Formula & Space group & Theory & Intrinsic resistivity at 300 K [micro-ohm cm] \\
\hline
Hf3B3C & Aem2, No. 39 & ML-DFT-PBEsol & 19.9 \\
Pt5HgSi & P4/mmm, No. 123 & ML-DFT (r2SCAN) & 16.1 \\
Y16Al3Cu7AgAu7 & P-3m1 & ML-DFT (r2SCAN) & 88 \\
La5Zr2ScBi2 & R-3m, No. 166 & ML-DFT (r2SCAN) & 138 \\
Ti4ZrC4 & P-31m & ML-DFT (r2SCAN) & 24.1 \\
RhAl5 & I4/mcm, No. 140 & ML-DFT-PBEsol & 47 \\
Ba7SrZn8Sn8 & Cmcm & ML-DFT (r2SCAN) & 121 \\
TiMoC2 & P6_3/mmc, No. 194 & ML-DFT (r2SCAN) & 37.3 \\
Y8GeP3Se4 & R-3m & ML-DFT (r2SCAN) & 20.7 \\
FePd3 & Pm-3m, No. 221 & ML-DFT-PBEsol & 5.5 \\
Ni3PdSi4 & I4/mmm, No. 139 & ML-DFT-PBEsol & 13.1 \\
molybdenum monocarbide (MoC) & P-6m2, No. 187 & ML-PBEsol + spin-orbit coupling & 9.1 \\
AuMg3Pb2 & Pn-3m & ML-DFT (r2SCAN) & 21.2 \\
GdRh3B2 & P4mm, No. 99 & ML-DFT (r2SCAN) & 21.9 \\
WNi5Rh2 & C2/m, No. 12 & ML-DFT (r2SCAN) & 28.7 \\
CaFeCoSiGe & P4mm, No. 99 & ML-DFT (r2SCAN) & 28.4 \\
Co7Si32Ir & I4mm, No. 107 & ML-DFT (r2SCAN) & 54 \\
Fe15NiRu2Pt8Rh9 & P4/mmm & ML-DFT-PBEsol & 13.0 \\
NaPd3B & Pm-3m & ML-DFT-PBEsol & 12.2 \\
Si6Na2N & Fm-3m, No. 225 & ML-DFT (r2SCAN) & 43.7 \\
BaAgZn2Ge & I4mm & ML-DFT (r2SCAN) & 27.5 \\
YCo2Si2 & I4/mmm, No. 139 & ML-DFT (r2SCAN) & 12.8 \\
CoPRu2Pt5 & P3, No. 143 & ML-PBEsol + spin-orbit coupling & 57 \\
YPtCu & P-62m, No. 189 & ML-DFT (r2SCAN) & 29.0 \\